Estimates for ideal, clean interfaces

Q: What does ML-r2SCAN+rVV10 give for tetragonal Nb₃Si(100) covered by orthorhombic Pd₇Se₄(100)?
A: The work per unit area to separate the interface into two free surfaces is 4.2 J/m2.

Task: estimate the ML-r2SCAN+rVV10 result for cubic TaC(100) covered by rhombohedral Y₂C(101̄4).
Answer: work per unit area to separate the interface into two free surfaces 2.37 J/m2